Estimated by a model fitted to DFT

[ML-predicted HSE06] wurtzite AlN (P63mc), nearest-neighbour pair of one Ga atom in place of a host N atom and the Sr-on-Al substitution (remark: shallow levels aren't counted): (+3/+2) level measured from the valence band maximum = 1.71 eV
[ML-estimated HSE06] h-BN (P63/mmc), first-neighbour pair formed by Mn at a site normally held by B and an extra Na atom between lattice sites (remark: shallow levels aren't counted): E(+1/0) − E_VBM = 1.99 eV
[ML-HSE06] crystalline InGaZnO4, with Ga and Zn ordered in rows, Ba-on-Zn substitution paired with one Al atom in place of a host Ga atom at nearest-neighbour distance (remark: shallow levels aren't counted): +1/0 level relative to the VBM = 0.52 eV
[ML-predicted HSE06] silicon, Ag on Si's site next to Ga on Si's site (remark: shallow levels aren't counted): +1/0 level relative to the VBM = 0.12 eV
[ML-HSE06] zinc-blende BAs, nearest-neighbour pair of the Hf-on-B substitution and O substituting for As (remark: shallow levels aren't counted): E(0/-1) − E_VBM = 1.81 eV
[ML-HSE06] monoclinic ZrO2, substitutional Y on the Zr site and a single I atom replacing O side by side (remark: shallow levels aren't counted): 0/-2 ionization level above the VBM = 4.88 eV
[ML-predicted HSE06] zinc-blende GaP, titanium substituting for gallium beside tin replacing a gallium atom (remark: shallow levels aren't counted): position of the +1/0 level above the VBM = 1.56 eV
[ML-predicted HSE06] wurtzite GaN, extra, interstitial N atom beside a missing Ga atom (remark: shallow levels aren't counted): 0/-1 level, VBM-referenced = 2.23 eV
[surrogate HSE06] zinc-blende SiGe, carbon on the silicon site paired with an extra, interstitial copper atom, an ordered alloy (remark: shallow levels aren't counted): (0/-1) level measured from the valence band maximum = 0.88 eV
[estimated HSE06] α-quartz SiO2, Ba_Si-Ga_Si complex (remark: shallow levels aren't counted): ε(0/-1) above the valence band maximum = 2.22 eV
[ML-predicted HSE06] HfSiO4 (I41/amd), P on Hf's site next to interstitial vanadium (V, which isn't a vacancy) (remark: shallow levels aren't counted): trap level Et − Ev (4+/3+) = 2 eV
[ML-estimated HSE06] HfZrO4 (Pc), complex of F occupying one O site and Be at a site normally held by Hf at nearest-neighbour separation, an ordered alloy (remark: shallow levels aren't counted): transition level above valence band (-1/-3) = 5.53 eV
[ML-HSE06] rutile GeO2 (P42/mnm), Ga on the O sublattice as a nearest neighbour of As on the Ge sublattice (remark: shallow levels aren't counted): thermodynamic +1/0 level above the valence band = 2.2 eV
[ML-estimated HSE06] 4H-SiC, nearest-neighbour configuration of an interstitial Li atom and B occupying one C site (remark: shallow levels aren't counted): +1/0 level relative to the VBM = 0.2 eV
[ML-estimated HSE06] zinc-blende GaSb, Zn occupying one Ga site as a nearest neighbour of Sr substituting for Ga (remark: shallow levels aren't counted): -1/-2 level relative to the VBM = 0.21 eV
[ML-estimated HSE06] hexagonal La2O3 (P-3m1), complex of a Ge_La substitution and Sn in place of one La atom (remark: shallow levels aren't counted): -2/-4 level relative to the VBM = 4.54 eV
[estimated HSE06] orthorhombic Si2N2O, Ba on Si's site next to Cl on O's site (remark: shallow levels aren't counted): 0/-1 ionization level above the VBM = 2.19 eV
[estimated HSE06] β-Ga2O3 (C2/m), nearest-neighbour pair of Cd occupying one Ga site and a single As atom replacing O (remark: shallow levels aren't counted): ε(0/-1) − E_V = 2.84 eV
[ML-HSE06] polar orthorhombic HfO2, oxygen interstitial beside lutetium in place of one hafnium atom (remark: shallow levels aren't counted): transition level for +1/-1 relative to the VBM = 1.16 eV
[estimated HSE06] cassiterite (SnO2), one Re atom in place of a host Sn atom paired with an interstitial K atom at nearest-neighbour distance (remark: shallow levels aren't counted): ε(+3/+2) referenced to the valence band edge = 1.89 eV
[ML-HSE06] diamond, Ge substituting for C beside Cd in place of one C atom (remark: shallow levels aren't counted): location of ε(+1/0) above the valence band edge = 0.5 eV
[ML-predicted HSE06] α-Al2O3 (R-3c), Hf on Al's site next to interstitial N (remark: shallow levels aren't counted): thermodynamic 0/-1 level above the valence band = 7.22 eV
[estimated HSE06] bixbyite Sc2O3, lanthanum atom occupying a scandium site beside arsenic at an oxygen site (remark: shallow levels aren't counted): -1/-3 level, VBM-referenced = 5.67 eV
[ML-predicted HSE06] zinc-blende GaAs (F-43m), missing As atom next to an extra, interstitial Co atom (remark: shallow levels aren't counted): E(+2/0) − E_VBM = 0.36 eV
[ML-HSE06] rutile TiO2 (P42/mnm), substitutional B on the Ti site and substitutional Lu on the Ti site on neighbouring sites (remark: shallow levels aren't counted): transition level above valence band (0/-2) = 0.81 eV